Machine-learning estimates, not calculations

According to estimated HSE06, Ca on Hf's site next to Cd on Hf's site in monoclinic HfO2 (remark: shallow levels aren't counted) has a 0/-1 thermodynamic level (from VBM) of 0.93 eV.